Rough figures, taken from calculations and perturbed at random

{"formula": "litharge-type SnO", "case": "Ta(i) in charge state +2, unpaired electrons: 1", "xc": "approximate HSE06", "remark": "r2SCAN's barrier changed by +0.33 eV from the smaller supercell to the larger, so it may not be converged in the cell's size; In r2SCAN a form with the displaced host atom further from the guest, or the host further rearranged, lies up to 0.5 eV below the lowest compact form", "energy barrier for diffusion (excluding formation) (within the (0 0 1) plane) [eV]": 1.72}
{"formula": "monoclinic HfO2", "case": "substitutional Y on the Hf site in the first coordination shell of substitutional Al on the Hf site", "xc": "approximate HSE06", "remark": "the host may rearrange around Al_Hf–Y_Hf(0)", "binding energy with pair and constituents neutral [eV]": 1.88}
{"formula": "monoclinic ZrO2", "sg": "P21/c", "case": "nearest-neighbor pair of Ta replacing a Zr atom and N substituting for O", "xc": "approximate HSE06", "binding energy (attraction positive) for N_O(-1) + Ta_Zr(0) → N_O–Ta_Zr(-1) [eV]": 0.32}
{"formula": "HfZrO4", "sg": "Pc", "case": "nearest-neighbor pair of Mg in place of one Hf atom and La replacing a Hf atom, an ordered alloy", "xc": "approximate HSE06", "remark": "the host may rearrange around La_Hf–Mg_Hf(+2); the host may rearrange around La_Hf(+2); the host may rearrange around Mg_Hf(+1); a lower state of Mg_Hf(+1) may be missing", "binding energy at E_F = the host's own trapped hole's level [eV]": 0.86}
{"formula": "wurtzite AlN", "case": "single Si atom replacing Al paired with Si at a site normally held by Al at nearest-neighbour distance", "xc": "approximate HSE06", "defect-pair binding energy for Si_Al(+1) + Si_Al(+1) → Si_Al–Si_Al(+2) [eV]": -0.64}
{"formula": "Si-I", "case": "Zn in place of one Si atom next to interstitial Co", "xc": "approximate HSE06", "transition level above valence band (0/-1) [eV]": 0.13}
{"formula": "zinc-blende GaAs", "case": "Si on As's site next to Si on As's site", "xc": "approximate HSE06", "charge-conserving binding energy for Si_As(-1) + Si_As(-1) → Si_As–Si_As(-2) [eV]": -0.25}
{"formula": "Ga2O3", "sg": "C2/m", "case": "In(i) carrying total charge +3, β-phase", "xc": "approximate r2SCAN", "remark": "In r2SCAN a form with the displaced host atom further from the guest, or the host further rearranged, lies up to 0.2 eV below the lowest compact form", "long-range migration barrier (along [0 1 0]) [eV]": 1}
{"formula": "C-type Y2O3", "case": "vacant O site as a nearest neighbour of Hf occupying one Y site", "xc": "approximate HSE06", "binding energy of the 0 complex [eV]": 0.42}
{"formula": "α-Al2O3", "case": "H_i interstitial beside titanium in place of one aluminum atom", "xc": "approximate HSE06", "E_B (neutral) [eV]": 2.32}
{"formula": "cubic InP", "sg": "F-43m", "case": "first-neighbour pair formed by one P atom in place of a host In atom and a single In vacancy", "xc": "approximate HSE06", "remark": "P_In–v_In can rearrange into a lower defect; v_In can rearrange into a lower defect", "association energy for P_In(+2) + v_In(-3) → P_In–v_In(-1) [eV]": 1.58}
{"formula": "cubic diamond (C)", "case": "B on the C sublattice and substitutional Mg on the C site on neighbouring sites", "xc": "approximate HSE06", "energy gain upon B_C(-1) + Mg_C(0) → B_C–Mg_C(-1) [eV]": 1.18}
{"formula": "Si2N2O", "sg": "Cmc21", "case": "extra H atom between lattice sites as a nearest neighbour of one N atom in place of a host O atom", "xc": "approximate HSE06", "energy released by the reaction N_O(-1) + H_i(+1) → N_O–H_i(0) [eV]": 3.2}
{"formula": "4H-SiC", "case": "nearest-neighbor pair of a phosphorus atom occupying a silicon site and a chlorine atom occupying a carbon site", "xc": "approximate HSE06", "energy of the +1/0 transition below the conduction band bottom [eV]": 0.74}
{"formula": "cubic CdTe", "case": "complex of indium replacing a cadmium atom and indium replacing a cadmium atom", "xc": "approximate HSE06", "binding energy (positive if they attract) (Fermi level at the valence band's top) [eV]": -0.29}
{"formula": "Ir", "sg": "Fm-3m", "case": "Ru_Ir with a neighbouring V_Ir, fcc", "xc": "approximate r2SCAN", "rate-limiting migration barrier (in all three dimensions) [eV]": 3.19}